Neural-network predictions for materials that may not exist (not first-principles results):

crystal, space group, theory, result
Sc2PdAs, No. 63, ML-r2SCAN, bulk modulus K 102 GPa
CsBaBi, F-43m, ML-r2SCAN+rVV10, E_f -0.9 eV per atom